{"compound": "Ba2HfSb5", "space_group": "R3m", "system": "(0001) surface", "method": "ML-RPBE", "C adsorption energy (RPBE) [eV]": 3.9}
{"compound": "Al3 Ca9 Pt1 Sc1 Sn2", "space_group": "P1", "method": "ML-DFT-r2SCAN", "incompressibility [GPa]": 37}
{"compound": "Ge1 O12 Ta2 V2", "space_group": "P1̄", "method": "ML-DFT-r2SCAN", "remark": "without LO-TO splitting", "maximum zone-center phonon frequency (no LO-TO splitting) [cm-1]": 1047}
{"compound": "Au1 Rb1 S3", "space_group": "C2/c", "system": "Y incorporated on the Rb sublattice", "method": "ML-r2SCAN with HSE06 band edges", "remark": "further charges may be stable", "(1-/0) CTL above the VBM [eV]": 2.2}